These calculated values have been blurred a little, so none is exact

approximate HSE06 hybrid DFT predicts that a substitutional S impurity at the O site paired with a substitutional Ta impurity at the Hf site in monoclinic HfO2 (remark: S_O–Ta_Hf(+5) may not be converged; the host may rearrange around S_O–Ta_Hf(+5); a level of S_O–Ta_Hf may be missing) has an E_b (S_O^4+ + Ta_Hf^+ ⇌ (S_O-Ta_Hf)^5+, positive means attraction) of -0.76 eV.